Machine-learning estimates for possibly hypothetical materials.

LaMgZnGa₂ in I4̄m2, no. 119; ML-r2SCAN; atomization energy per atom 3.15 eV per atom
MnNb3Zn6Cu4Ni18 in Pmmm; ML-r2SCAN; atomization energy per atom 4.24 eV per atom
Zr₁₈TiNb₂B₃ in P3̄m1, no. 164; ML-r2SCAN; atomization energy per atom 5.89 eV per atom
LaY₂Pd₃Pt₉ in I4mm, no. 107; ML-r2SCAN; atomization energy per atom 5.93 eV per atom
Ca₃Ga₃In₈ in Immm, no. 71; ML-r2SCAN; atomization energy per atom 2.77 eV per atom
Cs₂Ce₂UTe₆ in C2/m, no. 12; ML-r²SCAN+rVV10; atomization energy per atom 4.30 eV per atom
ZrGa₂Ag₂ in Cmcm, no. 63; ML-r2SCAN; atomization energy per atom 3.64 eV per atom
Ca₂AsO₄ in Pbam, no. 55; ML-r2SCAN; atomization energy per atom 5.03 eV per atom
Ba3Ca3Ga in P-42m; ML-r2SCAN; atomization energy per atom 2.24 eV per atom
ordered Rb₀.₅Na₁.₅Li₂Ag₃SF₈ in R3̄m, no. 166; ML-r2SCAN; atomization energy per atom 3.64 eV per atom
Mn₂Lu₂Se₅ in P3̄m1, no. 164; ML-r²SCAN+rVV10; atomization energy per atom 4.83 eV per atom
SrTi₃Bi₂O₉ in P1, no. 1; ML-r2SCAN; atomization energy per atom 5.83 eV per atom
Y₆Hg₂S₃ in C2/m, no. 12; ML-r2SCAN; atomization energy per atom 4.61 eV per atom
Ac₃La₂Al₉SnIr₂ in I4̄2m, no. 121; ML-r2SCAN; atomization energy per atom 4.62 eV per atom
triclinic (NH₄)₂Mo₄O₁₃; ML-r²SCAN+rVV10; atomization energy per atom 4.85 eV per atom
Cu(O2)F3 in P-42m; ML-r²SCAN+rVV10; atomization energy per atom 2.99 eV per atom
LaInS₂ in P4̄, no. 81; ML-r²SCAN+rVV10; atomization energy per atom 4.91 eV per atom
ThFeCo₄ in P6̄m2, no. 187; ML-r2SCAN; atomization energy per atom 4.98 eV per atom
K₁₆Sn₈PoSe₇S₁₆ in Cm, no. 8; ML-r²SCAN+rVV10; atomization energy per atom 3.42 eV per atom
YbRhGe in Pnma, no. 62; ML-r2SCAN; atomization energy per atom 4.71 eV per atom
BaSrPdZn₂ in P4/nmm, no. 129; ML-r2SCAN; atomization energy per atom 2.54 eV per atom
GaGe₈As in Imm2, no. 44; ML-r2SCAN; atomization energy per atom 3.72 eV per atom
DyMn₇Co₁₆Zn₈ in Fm3̄m, no. 225; ML-r2SCAN; atomization energy per atom 3.62 eV per atom
BiAlSn₆O₁₆ in Cm, no. 8; ML-r2SCAN; atomization energy per atom 4.79 eV per atom
PrAl₃B₂Au₂O₁₂ in C2, no. 5; ML-r2SCAN; atomization energy per atom 5.87 eV per atom
Cr3TiSi3 in Immm; ML-r2SCAN; atomization energy per atom 4.47 eV per atom
Mn₂Bi in Pm, no. 6; ML-r2SCAN; atomization energy per atom 2.87 eV per atom
CuTmInTe₃ in Cm, no. 8; ML-r²SCAN+rVV10; atomization energy per atom 3.90 eV per atom
Li2BeZnCd2Ga2O8 in P21/c; ML-r2SCAN; atomization energy per atom 4.37 eV per atom
HgBRhO₄ in Imma, no. 74; ML-r2SCAN; atomization energy per atom 4.67 eV per atom
ordered Ba₀.₅Sr₀.₅Ca₂Ru₄Si₄ in P4mm, no. 99; ML-r2SCAN; atomization energy per atom 5.30 eV per atom
Zn₂WO₅ in P2₁/c, no. 14; ML-r2SCAN; atomization energy per atom 5.09 eV per atom